Estimates, from a fitted model

# ML-estimated band gap [eV]
F4 H1 O1 Rb1 Te1, 5.58
monoclinic Fe1 Sb1 Se1 (No. 14), 0.24
Se2 Te1, 1.19
Ca0.6Sr2.4Fe2Cl2O5, 2.09
Cu1.45Au0.55MgSnSe4, 1.06
barium zirconium bismuth oxide BaZr0.43Bi0.001O3.569, 3.91
lanthanum calcium osmium oxide La2.71Ca0.29OsO7, 1.29
Cr3 Er2 O12, 2.39
neodymium yttrium nitride Nd0.05Y0.95N, 1.73
CrH4C4S4N6, 2.40
H8 S1 Sb9, 1.31
beryllium calcium phosphide BeCa2P2, 1.82
Ba0.4Ca1.6PrZn3O6.92, 3.55
europium niobium oxide Eu2Nb2O7, 2.41
Al1 Ce1 Cr1 O6 Y1, 2.49
monoclinic scandium gallium oxide Sc1.28Ga0.72O3 (No. 12), 5.42